Values estimated by a neural network for known or invented materials (not calculations).

Ta₂AlC–F-terminated diamond(001) interface by ML-DFT-r2SCAN -> interface energy -2.03 J/m²
NiGe–ZnSe(001) interface by ML-DFT-r2SCAN -> interface energy 1.33 J/m²
Ti₂Pd₃–AlN(0001̄) interface by ML-DFT-r2SCAN -> interface energy 1.95 J/m²
Y5Si3 on AlGaN2(10-10) by ML-DFT-r2SCAN -> interface energy 0.06 J/m²
LaRu₂–Ga₂AsP(001) interface by ML-DFT-r2SCAN -> interface energy -1.55 J/m²
AuCu on CdS(0001) by ML-DFT-r2SCAN -> interface energy 0.69 J/m²
Nb₃Sn–InGaP₂(001) interface by ML-DFT-r2SCAN -> interface energy -0.08 J/m²
Rh₂Si–InAlAs₂(110) interface by ML-DFT-r2SCAN -> interface energy 0.87 J/m²
NbB₂–3C-SiC(110) interface by ML-DFT-r2SCAN -> interface energy 2.43 J/m²
Hf₂Cu–BP(001) interface by ML-DFT-r2SCAN -> interface energy 0.50 J/m²
Yb–AlGaAs₂(001) interface by ML-DFT-r2SCAN -> interface energy -2.26 J/m²
Tb on AlN(10-10) by ML-DFT-r2SCAN -> interface energy 0.42 J/m²
VZn₃–GaAs(001) interface by ML-DFT-r2SCAN -> interface energy 0.90 J/m²
Hf₂Pd–Si(111) interface, with Zr segregated at the interface by ML-DFT-r2SCAN -> interface energy -0.03 J/m²
Ag₃Sn–GaAs(001) interface by ML-DFT-r2SCAN -> interface energy 0.70 J/m²
FePt–GaN(0001̄) interface by ML-DFT-r2SCAN -> interface energy 1.75 J/m²